NbCrCo [Amm2], (100) surface / ML-r2SCAN / adsorption energy of O by r2SCAN: -2.35 eV
tetragonal Fe3Rh4Pb [P4/mmm, tetragonal], (112) slab / ML-RPBE / adsorption energy of S by RPBE: -1.77 eV
trigonal BaZn2P2 [P-3m1, trigonal], (11-20) slab / ML-RPBE / adsorption energy of N by RPBE: 1.01 eV
orthorhombic ScCo2CP [Cmcm, orthorhombic], (023) slab / ML-r2SCAN / adsorption energy of N by r2SCAN: -0.97 eV
Cu2CdSnTe4 [I-42m], (001) surface / an ML model of the study of adsorption in HSE06+D4 (starting from r2SCAN's structures) / adsorption energy of CO by HSE06+D4: -0.48 eV
tetragonal RhGaSb [P4_2/mmc, tetragonal], (101) slab / ML-RPBE / adsorption energy of CH3 by RPBE: 0.95 eV
monoclinic Ba2PdAs2 [C2/m, monoclinic], (10-1) slab / an ML model of the study of adsorption in HSE06 (starting from r2SCAN's structures) / adsorption energy of H by HSE06: -0.07 eV
cubic CoBe2Si [Fm-3m, cubic], (111) slab / ML-r2SCAN / adsorption energy of S by r2SCAN: -1.58 eV
monoclinic OsPt3Si4 [C2/m, monoclinic], (001) slab / ML-r2SCAN / adsorption energy of H by r2SCAN: -0.68 eV
orthorhombic ZrWB2 [Amm2, orthorhombic], (001) slab / ML-r2SCAN / adsorption energy of H by r2SCAN: -1.17 eV
Sr10As2S7 [P21/c], (001) surface / an ML model of the study of adsorption in HSE06 (starting from r2SCAN+rVV10's structures) / adsorption energy of H by HSE06: 0.26 eV
rhombohedral Hf2GeN [R-3m, rhombohedral], (01-12) slab / ML-RPBE / adsorption energy of N2 by RPBE: -0.61 eV
LaRu3 [Pm-3m], (221) surface / ML-RPBE / adsorption energy of H by RPBE: -0.61 eV
MgSc4TaFe2 [P-1], (01-1) surface / ML-RPBE / adsorption energy of S by RPBE: -3.34 eV
tetragonal Cu2HgSiTe4 [P-42m, tetragonal], (110) slab / an ML model of the study of adsorption in HSE06 (starting from r2SCAN's structures) / adsorption energy of O by HSE06: 0.41 eV
tetragonal NiPt12Cu3 [P4/mmm, tetragonal], (100) slab / ML-RPBE / adsorption energy of S by RPBE: -1.68 eV
orthorhombic Ho2Au [Pnma, orthorhombic], (001) slab / ML-RPBE / adsorption energy of O by RPBE: -3.23 eV
Ni2PdTe6 [P-31m], (2-1-12) surface / ML-RPBE / adsorption energy of S by RPBE: 0.51 eV
monoclinic Sc5Te5S3 [P2_1, monoclinic], (100) slab / ML-RPBE / adsorption energy of H by RPBE: 0.19 eV
WGe [Immm], (110) surface / ML-RPBE / adsorption energy of CO by RPBE: -1.36 eV
monoclinic Zr2V5Ge5 [C2/m, monoclinic], (101) slab / an ML model of the study of adsorption in HSE06+D4 (starting from r2SCAN's structures) / adsorption energy of H by HSE06+D4: -1.25 eV
tetragonal barium triselenide [P-42_1m, tetragonal], (001) slab / an ML model of the study of adsorption in HSE06+D4 (starting from r2SCAN's structures) / adsorption energy of H by HSE06+D4: 0.37 eV
hexagonal LaNiAs [P-6m2, hexagonal], (10-11) slab / ML-r2SCAN / adsorption energy of CO by r2SCAN: -2.42 eV
ZrIrCu2 [Pmmn], (010) surface / an ML model of the study of adsorption in HSE06 (starting from r2SCAN's structures) / adsorption energy of H by HSE06: -0.81 eV
tetragonal ZrCu4Al8 [I4/mmm, tetragonal], (100) slab / ML-RPBE / adsorption energy of OH by RPBE: -1.08 eV
orthorhombic CaMg4Ni2 [Imm2, orthorhombic], (211) slab / ML-RPBE / adsorption energy of Cl by RPBE: -2.18 eV
monoclinic Zr2Ti3Ni2 [C2/m, monoclinic], (11-3) slab / ML-r2SCAN / adsorption energy of F by r2SCAN: -2.95 eV
La7GeP5 [Cmcm], (001) surface / ML-RPBE / adsorption energy of H by RPBE: -0.81 eV
ThSbTe [P4/nmm], (201) surface / an ML model of the study of adsorption in HSE06 (starting from r2SCAN+rVV10's structures) / adsorption energy of S by HSE06: -1.88 eV
monoclinic Cu2ZnMgTe3Se [Cm, monoclinic], (010) slab / an ML model of the study of adsorption in HSE06+D4 (starting from r2SCAN+rVV10's structures) / adsorption energy of O by HSE06+D4: 1.17 eV
orthorhombic mercuric selenide [Cmcm, orthorhombic], (001) slab / ML-RPBE / adsorption energy of Cl by RPBE: 0.50 eV
orthorhombic Zr8AlFeSb4 [Pmc2_1, orthorhombic], (110) slab / ML-RPBE / adsorption energy of OOH by RPBE: 1.81 eV